A fitted model's guesses for possibly hypothetical materials (not first-principles results)

At the ML-DFT (r2SCAN) level, Co2Al3 [P42/mnm] shows a predicted band gap of 0.00 eV.